Estimated by a model fitted to DFT

According to surrogate HSE06, a single Cl atom replacing O immediately neighbouring C at a site normally held by O in cubic Y2O3 (Ia-3) (remark: shallow levels aren't counted) has a charge transition level (0/-1) below the conduction band minimum of 2.25 eV.